Learned estimates of DFT results for materials that may not exist (not simulated directly):

Crystal, Space group, Theory, Remark, Result
In₀.₈₁₂₅Ga₀.₁₈₇₅As₀.₉₃₇₅Sb₀.₀₆₂₅/InAs₁₋ₓPₓ (x = 0.3125) heterojunction (substrate: InP(001)), -, ML-HSE06 + SOC, this method failed a lab check, conduction-band edge of InAs₀.₆₈₇₅P₀.₃₁₂₅ above that of In₀.₈₁₂₅Ga₀.₁₈₇₅As₀.₉₃₇₅Sb₀.₀₆₂₅ 0.12 eV
Sn(100)/B-terminated MgB₂(101̄4) (aluminium diboride structure), -, ML-r2SCAN+rVV10, this method failed a lab check, ideal work of separation 1.30 J/m2
P42/mnm TiO2(100) on P63/mmc Hf3Al3C5(0001), -, ML-r2SCAN+rVV10, this method failed a lab check, ideal work of separation 2.38 J/m2
CaCu2Sn, P1, ML-r2SCAN, -, bulk resistivity at room temperature 47 micro-ohm cm
triclinic SrAgGe, "P1, no. 1", ML-r2SCAN, -, intraband plasma frequency 2.07 eV
IrSi gate electrode on HfSiO₄, -, ML-r2SCAN, a learned potential made the glass, unrelaxed W_sep 1.03 J/m2
CaZrO₃/NaSbO₃ heterojunction (substrate: SrSnO₃(001)), -, an ML model of a dielectric-dependent hybrid + SOC, this method failed a lab check, valence-band edge of CaZrO₃ above that of NaSbO₃ 0.10 eV
orthorhombic SrSi₆N₈(100) deposited on monoclinic Ga₄GeO₈(201̄), -, ML-r2SCAN+rVV10, this method failed a lab check, ideal work of separation 1.81 J/m2